Surrogate-model predictions

We ran ML-estimated r²SCAN+rVV10 on F-43m LiZnN(110) on Pm-3m Ca3SnO(110) and found that its separation work is 1.38 J/m2.
When a trigonal TiS₂ (0001)/rhombohedral CuInO₂ (011̄2) junction is calculated with ML-estimated r²SCAN+rVV10, the separation work is 0.72 J/m2.
We ran ML-estimated r²SCAN+rVV10 on a trigonal CaMg₂As₂ (0001)/rhombohedral RbSmSe₂ (0001) junction and found that its separation work is 0.26 J/m2.
We ran ML-estimated r²SCAN+rVV10 on Im-3m W(100) on I41md NbAs(001) and found that its separation work is 5 J/m2.
When a cubic Cu₃Au (110)/cubic MgSe₂ (110) junction is calculated with ML-estimated r²SCAN+rVV10 (remark: this method failed a lab check: work of separation), the separation work is 1.68 J/m2.
We ran ML-estimated r²SCAN+rVV10 on a hexagonal Tc (0001)/rhombohedral MgPSe₃ (0001) junction (remark: this method failed a lab check: work of separation) and found that its separation work is 2.22 J/m2.
We ran ML-estimated r²SCAN+rVV10 on a tetragonal BaWO₄ (001)/orthorhombic SiS₂ (010) junction and found that its separation work is 0.34 J/m2.
We ran ML-estimated r²SCAN+rVV10 on a tetragonal MgH₂ (110)/cubic LaAlO₃ (110) junction and found that its separation work is 1.46 J/m2.
We ran ML-estimated r²SCAN+rVV10 on a cubic MgAu (110)/triclinic Ca₂V₂O₇ (001) junction (remark: this method failed a lab check: work of separation) and found that its separation work is 1.24 J/m2.
We ran ML-estimated r²SCAN+rVV10 on a hexagonal WC (101̄0)/orthorhombic AgCu₂PS₄ (010) junction (remark: this method failed a lab check: work of separation) and found that its separation work is 1.13 J/m2.
We ran ML-estimated r²SCAN+rVV10 on a tetragonal HfH₂ (112)/tetragonal Nb₅Si₃ (100) junction and found that its separation work is 3.06 J/m2.
We ran ML-estimated r²SCAN+rVV10 on Mg-terminated MgB₂ (0001) with a Rh (111) overlayer (remark: this method has passed no lab check, and failed one on pairs that react) and found that its ideal work of separation (W_sep) is 3.88 J/m2.
When a rhombohedral Pd₂₀Te₇ (011̄2)/tetragonal Bi₂OS₂ (001) junction is calculated with ML-estimated r²SCAN+rVV10 (remark: this method failed a lab check: work of separation), the separation work is 0.87 J/m2.
We ran ML-estimated r²SCAN+rVV10 on Fd-3m LaPt2(111) on Pm-3n V3Si(110) and found that its separation work is 3.65 J/m2.
When P6222 NbGe2(10-10) on Pnma Ni3B(010) is calculated with ML-estimated r²SCAN+rVV10, the separation work is 4.03 J/m2.
When a TaN (101̄1) [P6̄m2]/tetragonal LuPO₄ (110) junction is calculated with ML-estimated r²SCAN+rVV10 (remark: this method failed a lab check: work of separation), the separation work is 1.6 J/m2.
We ran ML-estimated r²SCAN+rVV10 on a monoclinic Cu₂GeSe₃ (010)/tetragonal NiF₂ (100) junction and found that its separation work is 0.33 J/m2.
When a cubic LaPb₃ (100)/CaFe2O4-type SrY₂O₄ (001) junction is calculated with ML-estimated r²SCAN+rVV10 (remark: this method failed a lab check: work of separation), the separation work is 1.1 J/m2.
We ran ML-estimated r²SCAN+rVV10 on Au(001) on CaTiO3(001) (orthorhombic perovskite structure) (remark: this method failed a lab check: a work of adhesion's change between two substrates) and found that its ideal work of separation (W_sep) is 0.77 J/m2.
When a fcc Rh (110)/orthorhombic SrBi₂Ta₂O₉ (100) junction is calculated with ML-estimated r²SCAN+rVV10 (remark: this method failed a lab check: work of separation), the separation work is 1.92 J/m2.
We ran ML-estimated r²SCAN+rVV10 on a cubic Ir (100)/α-Pt₂Si (112) junction and found that its separation work is 4.36 J/m2.
We ran ML-estimated r²SCAN+rVV10 on a C15 HfMo₂ (110)/C49 ZrSi₂ (001) junction and found that its separation work is 4.3 J/m2.
When F-43m YNiBi(110) on I4/mmm Sr2TiO4(001) is calculated with ML-estimated r²SCAN+rVV10, the separation work is 0.99 J/m2.
When a CsCl-type PrHg (111)/bcc Mo (111) junction is calculated with ML-estimated r²SCAN+rVV10, the separation work is 3.18 J/m2.